# Neural-network predictions

1. monoclinic RuPbO₃ [C2/c]: ML-DFT-HSE06 estimated bandgap 0.66 eV
2. K8SrInAgS2Cl10 [P-1]: ML-r²SCAN+rVV10 electron effective mass 0.71 m_0
3. monoclinic Ba₂Pd₃As₂ [P2₁/c]: ML-DFT-r2SCAN shear modulus of elasticity 22.2 GPa
4. amorphous Zn0.8Be0.2O1 on InGaSb2: ML-r²SCAN with hybrid band edges (remark: a learned potential made the glass; this method failed a lab check) conduction-band edge of the insulator above that of the semiconductor 0.96 eV